Q: What does ML-r²SCAN+rVV10 give for P-4m2 InGaP2(112) [zincblende (110)] on Pm-3m SrZrO3(110)?
A: The shortest distance across the interface is 1.94 Å.

Q: What does ML-r2SCAN give for Sc₆MnNb₂V₂P₄ (space group Cm)?
A: The magnetic moment per atom is 0.001 Bohr magnetons per atom.